1. Pt, isolated V solute atom: ML-r2SCAN heat of solution from its element -2.6 eV
2. amorphous Sb13Ge5Te70Se12: ML-r²SCAN+rVV10 (remark: a learned potential made the glass) Young's modulus 20 GPa
3. La2CaO4 (Pnma): ML-HSE06 electronic permittivity 3.9
4. β-Ga2O3/β-Al0.25In0.5Ga1.25O3 on β-Al0.5Ga1.5O3(001): an ML model of a dielectric-dependent hybrid + spin-orbit coupling (remark: this method failed a lab check) electron barrier from the first layer into the second -0.2 eV